A fitted model's guesses for known or invented materials (not first-principles results)

| Compound | Theory | Remark | Result |
|---|---|---|---|
| amorphous La55As45 oxynitride with 28% N | ML-r2SCAN meta-GGA | a learned potential made the glass | predicted band gap including tail states 2.8 eV |
| amorphous Ge$_{0.35}$Si$_{0.04}$Se$_{0.61}$ | ML-HSE06 hybrid DFT | a learned potential made the glass | predicted bandgap without tail states 2.1 eV |
| amorphous S50Y36Ta14 oxide | ML-r2SCAN meta-GGA | a learned potential made the glass | predicted band gap including tail states 4.0 eV |
| amorphous As–Te (25 at.% As and 75 at.% Te) | ML-r2SCAN+D3 | a learned potential made the glass | predicted bandgap without tail states 0.9 eV |
| amorphous Si$_{0.44}$Mg$_{0.41}$Sc$_{0.15}$O$_{1.515}$ | ML-r2SCAN meta-GGA | a learned potential made the glass | predicted band gap including tail states 4.3 eV |
| amorphous Ge$_{0.08}$As$_{0.38}$Te$_{0.3}$Se$_{0.24}$ | ML-HSE06 hybrid DFT | a learned potential made the glass | predicted bandgap without tail states 1.7 eV |
| amorphous Ga$_{0.1}$Ge$_{0.14}$Si$_{0.08}$Se$_{0.52}$S$_{0.16}$ | ML-r2SCAN+D3 | a learned potential made the glass | predicted bandgap without tail states 1.8 eV |
| amorphous As$_{0.42}$Sb$_{0.25}$Te$_{0.33}$ | ML-HSE06 hybrid DFT | a learned potential made the glass | predicted bandgap without tail states 1.3 eV |
| amorphous Si$_{0.37}$Al$_{0.24}$Ta$_{0.21}$Mg$_{0.18}$O$_{1.805}$ | ML-r2SCAN meta-GGA | a learned potential made the glass | predicted band gap including tail states 4.0 eV |
| amorphous aluminum silicon lanthanum oxynitride (Si/(Al+Si+La) = 0.27, La/(Al+Si+La) = 0.17, N/(N+O) = 0.34) | ML-HSE06 hybrid DFT | a learned potential made the glass | predicted band gap including tail states 4.1 eV |
| amorphous Ga$_{0.17}$Sb$_{0.08}$Se$_{0.64}$S$_{0.11}$ | ML-r2SCAN+D3 | a learned potential made the glass | predicted bandgap without tail states 1.3 eV |
| amorphous Al$_{0.53}$Ta$_{0.27}$Y$_{0.2}$O$_{1.77}$ | ML-HSE06 hybrid DFT | a learned potential made the glass | predicted band gap including tail states 5.1 eV |
| amorphous La62Si24Y14 oxide | ML-HSE06 hybrid DFT | a learned potential made the glass | predicted band gap including tail states 5.2 eV |
| amorphous Ge$_{0.26}$S$_{0.74}$ | ML-r2SCAN+D3 | a learned potential made the glass | predicted bandgap without tail states 2.4 eV |
| amorphous Si$_{0.45}$Sc$_{0.41}$Al$_{0.14}$O$_{1.725}$ | ML-r2SCAN meta-GGA | a learned potential made the glass | predicted band gap including tail states 4.3 eV |
| amorphous Si40Ti37Sc23 oxynitride with 18% N | ML-HSE06 hybrid DFT | a learned potential made the glass | predicted band gap including tail states 3.4 eV |
| amorphous Ga59Y41 oxynitride with 9% N | ML-HSE06 hybrid DFT | a learned potential made the glass | predicted band gap including tail states 4.0 eV |
| amorphous Al$_{0.8}$Si$_{0.1}$Sr$_{0.1}$O$_{1.5}$ | ML-HSE06 hybrid DFT | a learned potential made the glass | predicted band gap including tail states 5.2 eV |
| amorphous Ge$_{0.17}$Te$_{0.26}$S$_{0.57}$ | ML-r2SCAN+D3 | a learned potential made the glass | predicted bandgap without tail states 1.6 eV |
| amorphous Si$_{0.5}$Mg$_{0.4}$Al$_{0.1}$O$_{1.55}$ | ML-HSE06 hybrid DFT | a learned potential made the glass | predicted band gap including tail states 5.4 eV |
| amorphous gallium tantalum aluminum oxynitride (Ta/(Ga+Ta+Al) = 0.36, Al/(Ga+Ta+Al) = 0.17, N/(N+O) = 0.16) | ML-r2SCAN meta-GGA | a learned potential made the glass | predicted band gap including tail states 3.1 eV |
| amorphous silicon magnesium oxynitride (Mg/(Si+Mg) = 0.33, N/(N+O) = 0.33) | ML-HSE06 hybrid DFT | a learned potential made the glass | predicted band gap including tail states 4.3 eV |
| amorphous Ge$_{0.23}$Sb$_{0.16}$Te$_{0.61}$ | ML-HSE06 hybrid DFT | a learned potential made the glass | predicted bandgap without tail states 1.2 eV |
| amorphous Si9As7Se60Te24 | ML-r2SCAN+D3 | a learned potential made the glass | predicted bandgap without tail states 1.4 eV |